Surrogate-model predictions

Re(0001) on LiF(110) (rock salt structure) / ML-estimated r2SCAN+rVV10 (remark: this method failed a lab check: a work of adhesion's change between two substrates) / W$_{sep}$ 0.59 J m-2
P4/mbm YB4(001) on Fm-3m TbN(100) / ML-estimated r2SCAN+rVV10 (remark: this method failed a lab check: work of separation) / W$_{sep}$ 3.17 J m-2
P21/c MoO2(100) on P2/c YTaO4(11-1) / ML-estimated r2SCAN+rVV10 (remark: this method failed a lab check: work of separation) / W$_{sep}$ 1.34 J m-2
ScAl$_3$(110) on a V$_3$B$_2$(201) substrate / ML-estimated r2SCAN+rVV10 / W$_{sep}$ 3.6 J m-2